Surrogate-model predictions

an Ir (110)/LaTe (100) stack was studied in ML-predicted r²SCAN+rVV10, where its work of separation equals 3 J/m². Within ML-predicted r²SCAN+rVV10, a VB2 (10-11)/Rb2O (111) stack (remark: this method failed a lab check: work of separation) is found to have a work of separation of 0.6 J/m².